Co2V9S6 [#189], neutral vacant vanadium site, V-rich by ML-r²SCAN -> E_form 1.2 eV